ML estimates for known or invented materials (not first-principles results).

Within ML-r2SCAN+rVV10, CuAl5Se4S4 [P-42m, #111] (at 300 K) is found to have a lattice thermal conductivity κ_pure of isotopically pure material of 7.0 W/m-K.
Within ML-r²SCAN, Be2GeSiN4 [Pmn21, #31] is found to have a κL (avg., isotopically pure, 300 K, r2SCAN-BTE) of 93 W/m-K.
Within ML-r²SCAN, Cs6Rb3Gd4H3F18 [C2, #5] (at 300 K) is found to have a lattice thermal conductivity κ_pure of isotopically pure material of 0.65 W/m-K.
Within ML-r2SCAN+rVV10, Zn4Te3S [P3m1] is found to have a κL (avg., isotopically pure, 300 K, r2SCAN-BTE) of 8.4 W/m-K.
Within ML-r²SCAN, Ce(CN2)Br [P-4m2, #115] (at 300 K) is found to have a lattice thermal conductivity κ_pure of isotopically pure material of 3.05 W/m-K.
Gd3NbO7 [Pc, #7] (at 300 K) was studied in ML-r²SCAN, where its lattice thermal conductivity κ_pure of isotopically pure material equals 1.83 W/m-K.
Within ML-r2SCAN+rVV10, CsHo2Ag3S5 [Cmcm, #63] (at 300 K) is found to have a lattice thermal conductivity κ_pure of isotopically pure material of 1.10 W/m-K.
Within ML-r²SCAN, Yb2O2(CN2) [P-3m1] (at 300 K) is found to have a lattice thermal conductivity κ_pure of isotopically pure material of 8.5 W/m-K.
Within ML-r²SCAN, Ba2CaGe2 [Pnma, #62] (at 300 K) is found to have a lattice thermal conductivity κ_pure of isotopically pure material of 0.83 W/m-K.
AlBiO4 [C2/c] (at 300 K) was studied in ML-r²SCAN, where its lattice thermal conductivity κ_pure of isotopically pure material equals 8.6 W/m-K.
Within ML-r²SCAN, CsBaVO4 [Pnma, #62] (temperature: 300) is found to have a κL (avg., isotopically pure, 300 K, r2SCAN-BTE) of 0.86 W/m-K.
In2Sb3Cl3F14 [I4, #79] was studied in ML-r²SCAN, where its κL (avg., isotopically pure, 300 K, r2SCAN-BTE) equals 0.44 W/m-K.
Within ML-r2SCAN+rVV10, Cs4GeBi2 [R-3m] (temperature: 300) is found to have a κL (avg., isotopically pure, 300 K, r2SCAN-BTE) of 0.313 W/m-K.
Within ML-r²SCAN, Th4MgMoN8 [Cmc21] is found to have a κL (avg., isotopically pure, 300 K, r2SCAN-BTE) of 4.6 W/m-K.
Within ML-r²SCAN, lithium metatitanate [C2/c, #15] (at 300 K) is found to have a lattice thermal conductivity κ_pure of isotopically pure material of 3.6 W/m-K.
Sc2Si2Ge3O13 [C2/c] (at 300 K) was studied in ML-r²SCAN, where its lattice thermal conductivity κ_pure of isotopically pure material equals 7.0 W/m-K.